Compound  Space group  Method  DOS at the Fermi level [per eV per atom]
SnAs3  R-3m  ML-r2SCAN  0.245
Au2CuSc3  No. 123  ML-r2SCAN  0.588
Cu4LaCa  No. 44  ML-r2SCAN  0.600
BeMnTa2  No. 225  ML-r2SCAN  0.517
Au2RhAg6Zn24Al3  No. 123  ML-r2SCAN  0.243
Sn2Se2BrCl  No. 25  ML-r2SCAN+rVV10  0.177
RuCr4Ir  No. 216  ML-r2SCAN  0.71
Np2UCa3N6  No. 12  ML-r2SCAN  0.288
Fe2Mn2Zr2Hf2Si  No. 163  ML-r2SCAN  0.60
IrNiLa2B2N2  No. 115  ML-r2SCAN  0.287
CaFeCuSb2  P-6m2  ML-r2SCAN  0.324
Ba4In4SiGe4P  C2/m  ML-r2SCAN  0.250